Rough figures, taken from calculations and perturbed at random

| formula | symmetry | case | method | remark | result |
|---|---|---|---|---|---|
| C | Fd-3m | B migration by the vacancy mechanism, diamond-cubic, on C's site, paired with a vacancy of C, charge -2, unpaired electrons: 1 | approximate r2SCAN | - | migration barrier (in all three dimensions) 3.88 eV |
| monoclinic HfO2 | P21/c | Nb on Hf's site next to interstitial F | approximate HSE06 | Nb_Hf–F_i can rearrange into a lower defect | transition level above valence band (-1/-2) 4.25 eV |
| alpha-Al2O3 | R-3c | Zr on Al's site | approximate HSE06 | - | transition level above valence band (+1/0) 6.19 eV |
| β-Si3N4 | P63/m | Al on Si's site next to Ti on Si's site | approximate HSE06 | - | binding energy (positive if they attract) (Fermi level at the valence band's top) 0.2 eV |
| SiC | P63mc | In migration by the interstitial mechanism, 4H, charge +1 | approximate r2SCAN | - | migration barrier (within the (0 0 1) plane) 2.51 eV |
| zinc-blende AlAs | F-43m | Be on Al's site next to a vacancy of Al | approximate HSE06 | Be_Al–v_Al can rearrange into a lower defect | transition level above valence band (-2/-3) 0.99 eV |
| bixbyite In2O3 | - | Mg_In–C_O center | approximate HSE06 | C_O–Mg_In(+5) may not be converged; C_O–Mg_In(+3) has rearranged away from the named sites | transition level above valence band (+5/+3) 1.57 eV |
| wurtzite AlN | P63mc | C on N's site next to Ca on Al's site | approximate HSE06 | C_N–Ca_Al(+4) may not be converged | binding energy (positive if they attract) (C_N(+3) + Ca_Al(+1) → C_N–Ca_Al(+4)) 3.24 eV |
| beta-Ga2O3 | No. 12 | H_i–Si_Ga center | approximate HSE06 | - | transition level above valence band (+2/0) 4.25 eV |
| zinc-blende Si0.5Ge0.5 | No. 216 | C_Si–B_Si center, ordered alloy phase | approximate HSE06 | B_Si–C_Si(-1) can rearrange into a lower defect; B_Si(-1) can rearrange into a lower defect; C_Si(0) can rearrange into a lower defect | binding energy (positive if they attract) (B_Si(-1) + C_Si(0) → B_Si–C_Si(-1)) -0.07 eV |
| cubic BN | - | point defect Mg_B | approximate HSE06 | - | transition level above valence band (0/-1) 0.74 eV |
| baddeleyite (ZrO2) | - | N_O–C_O center | approximate HSE06 | C_O–N_O(+7) may not be converged; C_O(+6) may not be converged; a level of C_O–N_O may be missing | binding energy (positive if they attract) (C_O(+6) + N_O(+1) → C_O–N_O(+7)) 0.59 eV |
| MgO | - | Ti_Mg–B_Mg center | approximate HSE06 | B_Mg–Ti_Mg can rearrange into a lower defect | transition level above valence band (+3/+2) 3.48 eV |
| HfSiO4 | I41/amd | La on Hf's site next to Y on Hf's site | approximate HSE06 | - | binding energy (positive if they attract) (between neutral defects) 0.59 eV |
| rutile TiO2 | No. 136 | F_O–F_O center | approximate HSE06 | sensitive to the host's soft mode | transition level below conduction band (+2/0) 0.64 eV |
| GaAs | - | point defect Va_Ga | approximate HSE06 | v_Ga can rearrange into a lower defect | transition level above valence band (-1/-2) 0.55 eV |
| quartz (SiO2) | No. 154 | H_i–B_Si center | approximate HSE06 | - | transition level above valence band (+1/0) 0.18 eV |
| Si | - | Cu_i–In_Si center | approximate HSE06 | - | binding energy (positive if they attract) (In_Si(-1) + Cu_i(+1) → In_Si–Cu_i(0)) 0.43 eV |
| GaN | - | Va_Ga–P_N center | approximate HSE06 | P_N–v_Ga can rearrange into a lower defect | binding energy (positive if they attract) (Fermi level at mid-gap) 2.46 eV |
| rutile SnO2 | P42/mnm | vacancy of Sn next to interstitial H | approximate HSE06 | v_Sn–H_i(+1) can rearrange into a lower defect; the host may rearrange around v_Sn–H_i(+1); v_Sn–H_i can rearrange into a lower defect; v_Sn(0) can rearrange into a lower defect; the host may rearrange around v_Sn(0); v_Sn can rearrange into a lower defect | binding energy (positive if they attract) (Fermi level at the valence band's top) 1.66 eV |
| ZnSe | - | helium hopping between interstitial positions, net charge 0 | approximate r2SCAN | - | migration barrier (in all three dimensions) 0.52 eV |
| c-BAs | - | Va_As–C_As center | approximate HSE06 | C_As–v_As(0) can rearrange into a lower defect; C_As–v_As(-1) can rearrange into a lower defect | transition level above valence band (0/-1) 0.91 eV |
| hexagonal La2O3 | P-3m1 | F on O's site next to a vacancy of O | approximate HSE06 | - | binding energy (positive if they attract) (F_O(-1) + v_O(-2) → F_O–v_O(-3)) 0.56 eV |
| InP | F-43m | Au migration by the interstitial mechanism, zinc-blende, charge +1 | approximate r2SCAN | - | migration barrier (in all three dimensions) 0.81 eV |
| bixbyite Sc2O3 | - | Va_O–F_O center | approximate HSE06 | - | transition level above valence band (+3/+2) 3.69 eV |
| InGaZnO4 | P2/m | Sn on Ga's site next to a vacancy of Ga, an ordered alloy | approximate HSE06 | v_Ga can rearrange into a lower defect | binding energy (positive if they attract) (Sn_Ga(+1) + v_Ga(-3) → Sn_Ga–v_Ga(-2)) 1.32 eV |
| Ge | - | Va_Ge–Sb_Ge center | approximate HSE06 | - | binding energy (positive if they attract) (between neutral defects) 2.22 eV |
| rhombohedral LaAlO3 | R-3c | Mg on Al's site next to Sr on La's site | approximate HSE06 | - | binding energy (positive if they attract) (Fermi level at mid-gap) -0.25 eV |
| rutile GeO2 | P42/mnm | Al on Ge's site next to a vacancy of O | approximate HSE06 | - | binding energy (positive if they attract) (Al_Ge(-1) + v_O(0) → Al_Ge–v_O(-1)) 0.37 eV |